Compound & Symmetry & System & Functional & Remark & Result \\
\hline
VNb$_3$Se$_2$S$_2$O$_{22}$ & P3 & - & ML-r2SCAN+rVV10 & - & rigidity modulus 31.2 GPa \\
P63/mmc Cd(0001) on I4/mcm Mo2B(101) & - & - & ML-r2SCAN+rVV10 & this method failed a lab check & interface separation energy 2.56 J/m2 \\
Mg2Au on GaN(10-10) & - & - & ML-r2SCAN with HSE06 band edges & this method failed a lab check & barrier height Φ$_{Bn}$ 1.24 eV \\
Na3NbSe4 & P-43m & - & ML-r2SCAN+rVV10 & - & valence-band hole effective mass 2.63 mₑ \\
melt-quenched amorphous As$_{39}$Se$_{11}$Te$_{50}$ & - & - & ML-r2SCAN with HSE06's shift & a learned potential made the glass; this method failed a lab check & estimated Tauc-plot optical bandgap 0.77 eV \\
Co2Pt2O7 & Pbcm & - & ML-r2SCAN & - & rigidity modulus 92 GPa \\
ScTiTaWC4 & R3m & - & ML-r2SCAN & - & B$_0$ 287 GPa \\
K16Ce7CuCl46 & Cmc21 & - & ML-HSE06 & - & estimated E$_g$ 2.20 eV \\
Sn$_5$InBi$_8$ & I$\bar{4}$ & - & ML-r2SCAN & - & estimated E$_g$ 0.00 eV \\
SnGePb$_2$Se$_4$ & Cm & - & ML-HSE06 & - & estimated E$_g$ 0.84 eV \\
InSe$_2$(102) surface & P2$_1$/c & - & ML-r2SCAN+rVV10 & - & VBM depth below vacuum 5.64 eV \\
Hg$_4$Ti$_3$B$_4$ & P$\bar{3}$m1 & - & ML-r2SCAN & - & E$_f$ -0.53 eV atom⁻¹ \\
interface of Ga$_{0.125}$In$_{0.875}$As with In$_{0.3125}$Ga$_{0.6875}$As$_{0.25}$Sb$_{0.75}$, coherently strained to (001)-oriented In$_{0.375}$Al$_{0.625}$As & - & - & ML-HSE06 + SOC & this method failed a lab check & valence band step from In$_{0.3125}$Ga$_{0.6875}$As$_{0.25}$Sb$_{0.75}$ to In$_{0.875}$Ga$_{0.125}$As -0.68 eV \\
Cu$_{13}$Ga$_3$ & Amm2 & - & ML-r2SCAN & - & E$_f$ -0.04 eV atom⁻¹ \\
Ag(111) on Ca-ended CaTiO3(010) (orthorhombic perovskite structure) & - & - & ML-r2SCAN+rVV10 with HSE06 band edges & - & barrier height Φ$_{Bn}$ 1.53 eV \\
melt-quenched amorphous Si$_{0.72}$Ta$_{0.28}$O$_x$N$_y$ (N/(N+O) = 0.31) & - & - & ML-r2SCAN & a learned potential made the glass & estimated gap with tail states 2.42 eV \\
Sr3Ge2Ti2 & Immm & - & ML-r2SCAN & - & B$_0$ 40.9 GPa \\
Ru$_{10}$Pd$_9$Al$_7$ & C2/m & - & ML-r2SCAN & - & ħω_p 2.91 eV \\
CaCr$_4$O$_{20}$P$_4$ & Iba2 & - & ML-r2SCAN+U & - & rigidity modulus 53 GPa \\
InSe(0001) [P6$_3$/mmc]/hexagonal MoSe$_2$(0001) heterojunction & - & - & ML-r2SCAN+rVV10 with HSE06 band edges & - & valence band step from MoSe$_2$ to InSe -0.32 eV \\
amorphous SiO2/HfO2 with an oxide layer of Sc & - & - & ML-r2SCAN & a learned potential made the glass; this method failed a lab check; the HfO2 is largely crystalline & ΔVt -0.118 V \\
trigonal silicon nitride (10-10)/orthorhombic lanthanum chromite (001) stack, coincidence cell 2 & - & - & ML-r2SCAN+rVV10 with HSE06 band edges & - & valence band step from LaCrO$_3$ to Si$_3$N$_4$ 1.24 eV \\
Sr2GeTe4 & Ama2 & (010) surface & ML-r2SCAN & - & VBM depth below vacuum 4.52 eV \\
Bi$_4$Gd$_2$O$_9$(001) surface & I4/m & - & ML-r2SCAN & - & VBM depth below vacuum 4.52 eV \\